Estimated by a model fitted to DFT

cubic ScPt(110)/tetragonal BaTiO3(110) was studied in surrogate r2SCAN+rVV10 (remark: this method failed a lab check: work of separation), where its work of separation equals 1.93 J/m². Within surrogate r2SCAN+rVV10, Fm-3m Co(100) on Cmcm BaPd(010) is found to have a work of separation of 1.59 J/m².